Surrogate-model predictions for real and hypothetical materials:

When hexagonal BaTi3Ga5 (P63/mmc) is calculated with ML-r2SCAN meta-GGA, the interband ε2 (1 eV) is 32.2.

When orthorhombic ZnAl2GeSe6 (Fdd2) is calculated with ML-r2SCAN+rVV10, the predicted gap slope with log volume is 0.02 eV.